| crystal | space group | functional | interband ε2 (1 eV) |
|---|---|---|---|
| Li4In2Fe | P-1, triclinic | ML-DFT (r2SCAN) | 28.5 |
| AgRh2S4 | Pnma | ML-DFT (r2SCAN) | 7.7 |
| Zr5Ti3NiC7 | P21/m, monoclinic | ML-DFT (r2SCAN) | 27.5 |
| V5W5C2 | C2/m, monoclinic | ML-DFT (r2SCAN) | 45.5 |